Rough figures, taken from calculations and perturbed at random.

Note that the approximate r2SCAN most negative segregation energy for Ta in Pd at 600 K is -0.30 eV.
This section concerns F in the Al matrix (T = 800 K), whose most negative segregation energy in approximate r2SCAN is -0.84 eV.
Within the approximate r2SCAN approximation, the most negative segregation energy for Y in the Pd matrix (T = 750 K) takes the value about -1.09 eV.
Q: What is the approximate r2SCAN most negative segregation energy for Ga in the Ni matrix (T = 450 K)? A: -0.3 eV.
The most negative segregation energy that approximate r2SCAN assigns to C in the Pt matrix (T = 700 K) is -0.70 eV.
At the approximate r2SCAN level, the most negative segregation energy for Co in Rh at 500 K is -0.4 eV.
Q: What is the approximate r2SCAN most negative segregation energy for La in Ti at 900 K? A: -0.3 eV.
Estimated most negative segregation energy for N in Co at 750 K (approximate r2SCAN): -1.4 eV.
